Note: every value here is a machine-learned estimate of the named method's result; none was calculated or measured. Some random noise has been added.

With exchange and correlation described by surrogate r2SCAN, the best-site segregation energy (interface minus semiconductor interior) for the TiSi2/Ge(001) interface with substitutional Be on the Ge site (remark: an idealized interface) is -0.88 eV.
According to surrogate r2SCAN, the segregation energy (negative when the best interface site is more stable than a site inside the semiconductor) for an interstitial Zr atom at the plane of contact between Cu (fcc) and Si(001) (remark: an idealized interface) equals -2.02 eV.
Method: surrogate r2SCAN; property: minimum segregation energy (interface minus semiconductor interior, at the most favourable site); structure: an interface between Zr and Ge(111) containing C substituting for Ge (remark: an idealized interface); value: about -2.0 eV.
This section concerns Te on a host lattice site at the boundary between Si(001) and a film of V3Ir (remark: an idealized interface), whose dopant segregation energy in surrogate r2SCAN is -2.63 eV.
The surrogate r2SCAN number for the segregation energy (dopant energy at the best interface site minus that inside the semiconductor) of HfN (rock salt) on Si(110) with the Cr interstitial at the interface (remark: an idealized interface) is -2.24 eV.
Property: segregation energy; system: S on a host lattice site where YAu (relaxed from COD 1510318) meets Si(110) (remark: an idealized interface); surrogate r2SCAN value: about -3.2 eV.
Property: segregation energy (final minus initial energy as the dopant leaves the semiconductor interior for the best interface site); system: one Be atom in place of a host Ge atom sitting between the OsB2 film and the Ge(001) surface (remark: an idealized interface); surrogate r2SCAN value: -0.4 eV.
For the segregation energy (minimum dopant energy over interface sites minus its energy within the semiconductor) of interstitial B in the interfacial region of amorphous Y0.8Al0.2O1.5/Si(001) (remark: an idealized interface; a learned potential made the glass), surrogate r2SCAN yields -2.43 eV.
Turning to Ge at a site normally held by Si at the buried interface of W5Si3-covered Si(111) (remark: an idealized interface), the surrogate r2SCAN segregation energy (best interface site versus semiconductor bulk, negative values favour pile-up) amounts to -0.2 eV.
For the segregation energy (final minus initial energy as the dopant leaves the semiconductor interior for the best interface site) of Ru at an interstitial site at an interface site in the K (bcc)/Si(111) stack (remark: an idealized interface), surrogate r2SCAN yields -1.36 eV.
The surrogate r2SCAN functional places the segregation energy for the Zr_i defect at the interface of SiGe(110) with an overlayer of Tl (remark: an idealized interface) at -2.0 eV.
